Learned estimates of DFT results for materials that may not exist (not simulated directly):

Na₄Sc₄VRh₃S₁₄ [P1̄], Na–V exchange defect, charge: 0 by ML-r2SCAN+rVV10 => defect formation energy E_form of a closely spaced antisite pair 1.13 eV
YInO₃/NaNbO₃ heterojunction on La₀.₅Bi₀.₅Ga₀.₇₅Sc₀.₂₅O₃(001) by an ML model of a dielectric-dependent hybrid + SOC (remark: this method failed a lab check) => CBM of NaNbO₃ relative to YInO₃ -1.84 eV
Ca2BN2Br [C2/c] by ML-r2SCAN => ion-clamped dielectric constant 3.62
Sb2S3 [P-1], F on S's site, in the growth that favours it most by ML-r2SCAN+rVV10 with HSE06 band edges (remark: further charges may be stable) => defect formation energy E^f for a mid-gap Fermi level 0.79 eV
ML GeS supported on Ca₂N by ML-r2SCAN+rVV10 with HSE06 band edges (remark: this method failed a lab check) => electron barrier height 0.94 eV
InGaO₃(0001) [P6₃/mmc] deposited on MgPSe₃(0001) [R3̄] by ML-r2SCAN+rVV10 with HSE06 band edges => VBM of InGaO₃ relative to MgPSe₃ -1.44 eV
TaS₃(101̄) [P2₁/m] on BiNbO₄(010) [Pnna] by ML-r2SCAN+rVV10 with HSE06 band edges (remark: this method failed a lab check) => electron barrier height 2.83 eV
amorphous SnZrGeOx (Sn:Zr:Ge = 60:30:10) by ML-r2SCAN+rVV10 (remark: a learned potential made the glass) => E-modulus 125 GPa
La₃NiInS₇ [P6₃], missing S atom by an ML model of the study of a defect (r2SCAN+rVV10, against HSE06's band edges) (remark: further charges may be stable) => ΔHf of the defect at EF = E_VBM + Eg/2 in its most favorable growth limit 1.47 eV
ScTi₇W₂Au₆ [P3̄m1] by an ML model of the bands' velocities (r2SCAN, with PBEsol's spin-orbit correction) => r2SCAN plasma frequency 2.41 eV
ML PtTe₂ supported on Pd(100) by ML-r2SCAN+rVV10 => unrelaxed work of adhesion 2.06 J/m2
aragonite-type PrBO₃, Mn-for-B substitution by ML-r2SCAN with HSE06 band edges (remark: further charges may be stable; 4f levels left out) => ε(0/-) − Ev 3.11 eV
YSb on H-terminated diamond(001) by ML-r2SCAN with HSE06 band edges (remark: this method failed a lab check) => electron barrier height 3.94 eV
spinel-structured MgGa₂O₄(001)–Cr(110) interface by ML-r2SCAN+rVV10 with HSE06 band edges => electron barrier height 1.02 eV
Ru₂Ga₅Ge [Pnnm] by ML-r2SCAN => incompressibility 122 GPa
Al0.0625Ga0.9375As0.5625Sb0.4375/In0.75Ga0.25As0.625P0.375 on InP(001) by ML-HSE06 + SOC (remark: this method failed a lab check) => VBM of Al₀.₀₆₂₅Ga₀.₉₃₇₅As₀.₅₆₂₅Sb₀.₄₃₇₅ relative to In₀.₇₅Ga₀.₂₅As₀.₆₂₅P₀.₃₇₅ 0.45 eV
Fe3CoPd [Cmmm] by ML-r2SCAN, quasi-harmonic to first order => r2SCAN-calculated average linear thermal expansivity at T = 300 K 11.3 10⁻⁶/K
Y₁₅Mg₈Ga₁₂Pd₁₀ [R3̄m] by ML-r2SCAN => incompressibility 80 GPa
amorphous silicon boron oxynitride (Si₀.₈₆B₀.₁₄O₁.₁₅₃N₀.₅₁₈) by ML-r2SCAN with HSE06's shift (remark: a learned potential made the glass; this method failed a lab check) => predicted E_Tauc 5.45 eV
ScS(100) [Fm3̄m] on ZnGa₂O₄(100) [Fd3̄m] by ML-r2SCAN+rVV10 with HSE06 band edges (remark: this method failed a lab check) => electron barrier height 0.35 eV
Co2NiPdN2 [P4/mmm] by ML-r2SCAN => incompressibility 217 GPa
CaSrTi₂O₆ [R3m] by ML-r2SCAN => shear modulus μ 88 GPa
P63/mmc Re(0001) on R-3 MgTiO3(10-14), fit 2 by ML-r2SCAN+rVV10 (remark: this method failed a lab check) => work of separation per unit area 1.52 J/m2
Sr5Ag2O8 [I4/mmm], (101) surface by ML-r2SCAN => ionization energy 4.93 eV